These calculated values have been blurred a little, so none is exact

Within approximate HSE06, boron on the silicon site paired with fluorine on the carbon site in 4H-silicon carbide is found to have a binding energy (positive if they attract) (B_Si(-1) + F_C(+1) → B_Si–F_C(0)) of 1.3 eV.
Carbon on the oxygen site paired with tantalum on the hafnium site in m-hafnium oxide was studied in approximate HSE06, where its transition level above valence band (+2/-1) equals 3.09 eV.
Within approximate HSE06, aluminum on the silicon site paired with fluorine on the oxygen site in α-quartz silica is found to have a binding energy (positive if they attract) (Al_Si(-1) + F_O(-1) → Al_Si–F_O(-2)) of -0.74 eV.